Values estimated by a neural network for materials that may not exist (not calculations)

Calculations on a (131)-oriented surface of monoclinic iron tetraphosphide [C2/c] (from the bulk band edges) with ML-HSE06 yield an IP of 5.82 eV.